{"compound": "ZrGe7O16(110) surface", "space_group": "Immm", "method": "ML-r2SCAN meta-GGA", "ionisation energy [eV]": 8.1}
{"compound": "LaNiO2F(011) surface", "space_group": "Pnma", "method": "ML-r2SCAN meta-GGA", "ionisation energy [eV]": 4.4}
{"compound": "Ba2PbO3", "space_group": "C2/c", "system": "(20-1) surface", "method": "ML-r²SCAN+U", "ionisation energy [eV]": 3.8}
{"compound": "Cs3K4Bi3WSe3O20", "space_group": "P-1", "system": "(010) surface", "method": "ML-r2SCAN meta-GGA", "ionisation energy [eV]": 5.0}
{"compound": "cobalt gold oxide (CoAuO3)", "space_group": "P2_1/c", "system": "(010) face", "method": "ML-r2SCAN meta-GGA", "ionisation energy [eV]": 6.5}
{"compound": "Sc4Sb2S9", "space_group": "C2/m", "system": "(31-2) surface", "method": "ML-r²SCAN+rVV10", "ionisation energy [eV]": 5.7}
{"compound": "Bi2Ge3S6(0001) surface", "space_group": "R-3m", "method": "ML-r²SCAN+rVV10", "ionisation energy [eV]": 5.9}
{"compound": "AgBaCaH3S(001) surface", "space_group": "P4/nmm", "method": "ML-r2SCAN meta-GGA", "ionisation energy [eV]": 4.7}